A fitted model's guesses for possibly hypothetical materials:

When Mo$_{3}$Si deposited on CdZnTe$_{2}$(110) is calculated with ML-r2SCAN, the specific interface energy γ$_{i}$ is 1.73 J m-2.

When a germanium-on-phosphorus antisite defect in YMg$_{4}$GeP$_{5}$ (space group No. 122) is calculated with ML-HSE06 (remark: further charges may be stable), the ε(0/-1) − E$_{v}$ is 0.73 eV.

We ran ML-HSE06 + spin-orbit coupling on Al$_{0.4375}$Ga$_{0.5625}$As$_{0.4375}$P$_{0.5625}$/Al$_{0.875}$In$_{0.125}$P, (110) orientation, at the in-plane lattice constant of GaAs (remark: this method failed a lab check) and found that its valence band step from the second layer to the first layer is 0.45 eV.

When a-Ge-Y-O-N (cation ratio Ge:Y = 59:41, N/(N+O) = 0.38) is calculated with ML-HSE06 (remark: a learned potential made the glass), the predicted energy gap including band tails is 3.74 eV.

We ran ML-r2SCAN on an amorphous SiO$_{2}$–HfO$_{2}$ dielectric stack incorporating a layer of Nd–Ac–O with cation fractions of 75% Nd and 25% Ac (remark: a learned potential made the glass; this method failed a lab check; the HfO2 is largely crystalline) and found that its ΔVt is -0.590 V.

When AgSnAsSe$_{4}$ (space group No. 74) is calculated with ML-r2SCAN, the enthalpy of formation is -0.23 eV per atom.

We ran ML-HSEsol on Cs$_{10}$As$_{2}$S$_{8}$FCl$_{3}$ (space group No. 8) and found that its enthalpy of formation is -1.41 eV per atom.

We ran ML-r2SCAN on Mo–Ba–Au amorphous alloy (68 at.% Mo, 18 at.% Ba and 14 at.% Au) (remark: a learned potential made the glass) and found that its energy of formation is 0.29 eV per atom.